| compound | symmetry | case | theory | remark | result |
|---|---|---|---|---|---|
| LuCu$_2$O$_4$ | I4$_1$/a | - | ML-r²SCAN | - | G-modulus 76 GPa |
| tungsten | Im$\bar{3}$m | dilute Ge impurity | ML-r²SCAN | - | E$_{sol}$ relative to the pure solute element 1.20 eV |
| Au (111)/LaGaO$_3$ (010) interface | - | - | ML-r2SCAN+rVV10 with HSE06 band edges | - | Schottky barrier Φ$_n$ 3.44 eV |
| SrTa4S8 | C2/m | - | ML-HSE06+D3 | - | predicted band gap 0.00 eV |
| Th$_5$As$_3$ | R$\bar{3}$ | - | ML-r²SCAN | - | bulk resistivity at room temperature 75 μΩ·cm |
| ZrGe on top of BeTe (001) | - | - | ML-r²SCAN | - | γ$_{int}$ 0.67 J/m² |
| In0.5Ga0.5P/In0.125Al0.75Ga0.125As0.625P0.375 on Ge(001) | - | - | ML-HSE06 with spin–orbit coupling | this method failed a lab check | hole barrier from In$_{0.5}$Ga$_{0.5}$P into In$_{0.125}$Al$_{0.75}$Ga$_{0.125}$As$_{0.625}$P$_{0.375}$ 0.06 eV |
| CuMnNbS$_4$ | Imma | - | ML-PBEsol | - | bulk modulus B 102 GPa |
| amorphous Si58Al42 oxynitride with 40% N | - | - | an ML model of a learned potential | - | ρ 2.79 g/cm^3 |
| PtS$_2$ (0001)/La$_2$O$_2$Te (103) junction | - | - | ML-r2SCAN+rVV10 with HSE06 band edges | - | hole barrier from PtS$_2$ into La$_2$O$_2$Te -0.64 eV |
| YRe$_4$Si$_2$ | Cmmm | (001) facet | ML-RPBE | - | E$_{ad}$ of H using RPBE -0.61 eV |
| Cu$_3$GeI$_4$ | Cm | (001) facet | ML-r2SCAN+rVV10 | - | surface energy γ 0.15 J/m² |